Machine-learning estimates, not calculations

estimated DFT-r2SCAN gives diffusion of the S_O-V_O complex in rutile germanium(IV) oxide (P4_2/mnm) (q = 0) a migration barrier of 3.68 eV.
surrogate DFT-HSE06 gives diffusion of the In_C-V_C complex in 4H-carborundum (P6_3mc) (q = -2) a migration barrier of 4.34 eV.